{"formula": "tetragonal Si4W3", "sg": "I4mm", "xc": "ML-r2SCAN", "shear modulus μ [GPa]": 188}